Estimated by a model fitted to DFT

Crystal, Theory, Remark, W_sep [J m-2]
film of LaCuO3(11-20) on cubic LaAlO3(110), estimated r2SCAN+rVV10, this method failed a lab check: work of separation, 3.59
film of ZrAl3(001) on YMg(100), estimated r2SCAN+rVV10, -, 2.69
Pm-3m PdCu3(100) on Fd-3m YPt2(100), estimated r2SCAN+rVV10, -, 3.37
Fd-3m YPt2(100) on R-3c LaAlO3(01-12), estimated r2SCAN+rVV10, this method failed a lab check: work of separation, 3.27
film of TaO2(100) on cubic NbN(100), estimated r2SCAN+rVV10, -, 1.33
film of Mo3Si(110) on ZrGe(001), estimated r2SCAN+rVV10, -, 3.78
film of SrWO4(112) on Li2PdO2(001), estimated r2SCAN+rVV10, -, 0.73
film of Cd(10-10) on Pb2ZrTiO6(100) [perovskite (110)], estimated r2SCAN+rVV10, this method failed a lab check: work of separation, 0.71
film of Re(0001) on ZnSe(100), estimated r2SCAN+rVV10, this method failed a lab check: work of separation, 2.02
Fm-3m Pt(100) on P21/c CaTiSiO5(100), estimated r2SCAN+rVV10, this method failed a lab check: work of separation, 1.04
film of AlGaAs2(001) [zincblende (100)] on MgAl2O4(100), estimated r2SCAN+rVV10, -, 1.43
film of CoPt(001) on AgCoO2(10-10), estimated r2SCAN+rVV10, this method failed a lab check: work of separation, 2.51
film of PtSi(011) on Zr3Al3C5(0001), estimated r2SCAN+rVV10, -, 2.84
R-3c Ti2O3(01-12) on Im-3m Nb(110), estimated r2SCAN+rVV10, -, 2.57
film of Ta2C(0001) on SnWO4(010), estimated r2SCAN+rVV10, this method failed a lab check: work of separation, 1.63
film of SnSe(100) (Pnma) on SrP(10-10), estimated r2SCAN+rVV10, -, 0.88